formula	symmetry	functional	result
ScSnBi2Mo	P21/m	ML-r²SCAN, quasi-harmonic to first order	direction-averaged linear expansion coefficient α$_{L}$(300 K) computed with the r2SCAN functional 11.8 ppm/K
LiBa$_{3}$NbO$_{6}$	R$\bar{3}$c	ML-DFT-r2SCAN	static relative permittivity 29.7